Learned estimates of DFT results.

ML-r2SCAN+U run on Al₂₄SnGe₄TcO₄₈ (#5) finished: average electron effective mass = 15.4 m₀
ML-HSE06 + spin-orbit coupling run on Al₀.₁₈₇₅Ga₀.₈₁₂₅Sb/In₀.₆₂₅Al₀.₃₁₂₅Ga₀.₀₆₂₅As heterostructure on a (001) GaSb substrate (remark: this method failed a lab check) finished: conduction-band edge of In₀.₆₂₅Al₀.₃₁₂₅Ga₀.₀₆₂₅As above that of Al₀.₁₈₇₅Ga₀.₈₁₂₅Sb = -0.67 eV
ML-r2SCAN+rVV10 with HSE06 band edges run on CaCO₃(10-11) [R-3c] with a Pb(110) [Fm-3m] overlayer (remark: this method failed a lab check) finished: n-type barrier height = 3.28 eV
ML-r2SCAN+rVV10 run on Bi(0001) coating on baddeleyite-type ZrO₂(−111) (remark: this method failed a lab check) finished: reversible work per unit area to separate the interface into two free surfaces = 0.38 J/m^2
ML-r2SCAN+rVV10 run on Ge₂MgAl₇ (#21) finished: incompressibility = 78 GPa
ML-DFT-r2SCAN run on tantalum chromium gallium carbide TaCrGaC (#164) finished: predicted band gap Eg = 0.00 eV
ML-DFT-r2SCAN run on stack with a mixed oxide of rubidium (50%) and strontium (50%) between amorphous SiO₂ and amorphous HfO₂ at a coverage of 10.9×10¹⁴ cations/cm² (remark: a learned potential made the glass; this method failed a lab check; the HfO2 is largely crystalline) finished: Vt shift = -1.766 V
ML-DFT-r2SCAN run on LiNdSe₂O₈(100) surface (#2) (remark: 4f levels left out) finished: ionisation energy = 8.16 eV
ML-r2SCAN with HSE06 band edges run on Mg3AlSb7S13 (Cm), Al vacancy (remark: further charges may be stable) finished: (+/0) CTL above the VBM = 0.24 eV
ML-DFT-r2SCAN run on Hf10NbBN8 (C2) finished: bulk resistivity at room temperature = 45.7 micro-ohm cm
ML-DFT-HSE06 run on rubidium lead cadmium chloride Rb₂PbCdCl₆ (#225) finished: predicted band gap Eg = 3.50 eV
ML-DFT-r2SCAN run on BaCaCuO3 (Cc), at 300 K finished: isotopically pure lattice thermal conductivity = 3.6 W/(m K)
ML-DFT-r2SCAN run on manganese scandium sulfide Mn₂Sc₂S₅ (#115), (001) surface plane finished: surface energy per unit area = 0.43 J/m^2
ML-DFT-r2SCAN run on Be₃PoTe₂ (#14) finished: shear modulus = 34.2 GPa
ML-r2SCAN+rVV10 with HSE06 band edges run on Ga(010)–InSe monolayer interface (remark: this method failed a lab check) finished: n-type barrier height = 0.28 eV
ML-DFT-r2SCAN run on calcium gold aluminum silicide CaAu₄Al₈Si (#99), (112) surface plane finished: OOH adsorption energy (r2SCAN) = 2.00 eV